Estimates for ideal, clean interfaces

{"formula": "P-3m1 MgBr2(0001) on F-43m BAs(110)", "xc": "ML-estimated r2SCAN+rVV10", "ideal work of separation (W_sep) [J/m^2]": 0.2}
{"formula": "I-42d MgSiAs2(101) on Fm-3m GeTe(100)", "xc": "ML-estimated r2SCAN+rVV10", "ideal work of separation (W_sep) [J/m^2]": 0.8}
{"formula": "tetragonal YB₄(001)/HfO₂(100) [Pca2₁]", "xc": "ML-estimated r2SCAN+rVV10", "remark": "this method failed a lab check: work of separation", "ideal work of separation (W_sep) [J/m^2]": 2.4}
{"formula": "hexagonal WC(112̄0)/cubic Pt(100)", "xc": "ML-estimated r2SCAN+rVV10", "ideal work of separation (W_sep) [J/m^2]": 5.7}